Learned estimates of DFT results (not calculations)

* triclinic CsIn2Nb7Rb7Te14V (110) (space group P1, #1): ML-r2SCAN meta-GGA ionization potential 3.2 eV
* a-Fe0.79Co0.15P0.06: ML-r2SCAN meta-GGA (remark: a learned potential made the glass) density 7.6 g/cm³
* junction between In0.6875Ga0.3125As0.75P0.25 and AlAsP (68.75% P), coherently strained to (001)-oriented InP: ML-HSE06+SOC (remark: this method failed a lab check) hole barrier from the first layer into the second 0.4 eV
* orthorhombic CuIn2O4 (space group Pnma, #62): ML-r2SCAN meta-GGA electronic permittivity 5.0
* junction between In0.75Ga0.25As0.375P0.625 and indium arsenide, coherently strained to (110)-oriented GaSb: ML-HSE06+SOC (remark: this method failed a lab check) hole barrier from the first layer into the second -0.1 eV
* rhombohedral Al6O12U (space group R-3, #148), H interstitial, defect formation energy minimized over growth conditions: ML-r2SCAN with HSE06 band edges (remark: further charges may be stable) formation energy with Fermi level in mid gap 0.0 eV
* orthorhombic AsCd2GaSe2 (space group Cmc2_1, #36): ML-r2SCAN+rVV10 bulk modulus 58 GPa
* BiAsO3 (space group R-3c): ML-r2SCAN+U (remark: without LO-TO splitting) highest zone-center phonon 698 cm-1